Within ML-r2SCAN+rVV10, Mg2GeSiN4 in Pc is found to have an average lattice thermal conductivity κ$_L$ at 300 K without isotope scattering (Boltzmann transport equation, r2SCAN) of 62 W/m·K. Na2Li3Fe5O10 in Cmc21 (at 300 K) was studied in ML-r2SCAN+U+rVV10, where its isotopically pure lattice thermal conductivity equals 3.23 W/m·K. ZrAl2TlAgSe8 in Cmce (at 300 K) was studied in ML-DFT-r2SCAN, where its isotopically pure lattice thermal conductivity equals 0.54 W/m·K. Within ML-r2SCAN+rVV10, CuZn$_2$GaTe$_4$ in I$\bar{4}$, #82 (temperature: 300) is found to have an average lattice thermal conductivity κ$_L$ at 300 K without isotope scattering (Boltzmann transport equation, r2SCAN) of 13.2 W/m·K. ordered AgGaTe$_{0.5}$S$_{1.5}$ in P$\bar{1}$, #2 was studied in ML-DFT-r2SCAN, where its average lattice thermal conductivity κ$_L$ at 300 K without isotope scattering (Boltzmann transport equation, r2SCAN) equals 0.62 W/m·K. Within ML-r2SCAN+U, TlVAs$_2$P$_6$O$_{24}$ in R3, #146 (temp. 300 K) is found to have an isotopically pure lattice thermal conductivity of 1.70 W/m·K. FrU(PO$_4$)$_2$ in P1, #1 (temp. 300 K) was studied in ML-r2SCAN+U, where its isotopically pure lattice thermal conductivity equals 1.22 W/m·K. Mn$_2$Co$_4$W$_3$Se$_{12}$ in C2, #5 (temp. 300 K) was studied in ML-DFT-r2SCAN, where its isotopically pure lattice thermal conductivity equals 3.6 W/m·K. Within ML-DFT-r2SCAN, C22H22N2O6 in Pnnm is found to have an average lattice thermal conductivity κ$_L$ at 300 K without isotope scattering (Boltzmann transport equation, r2SCAN) of 1.75 W/m·K. Within ML-r2SCAN+rVV10, AgScSeS in P3m1 is found to have an average lattice thermal conductivity κ$_L$ at 300 K without isotope scattering (Boltzmann transport equation, r2SCAN) of 1.26 W/m·K. Within ML-DFT-r2SCAN, ZnAlSbTe in Pmc2$_1$, #26 (temp. 300 K) is found to have an isotopically pure lattice thermal conductivity of 13.3 W/m·K. Ba$_4$BiSbO in I4mm, #107 (temp. 300 K) was studied in ML-r2SCAN+rVV10, where its isotopically pure lattice thermal conductivity equals 1.23 W/m·K.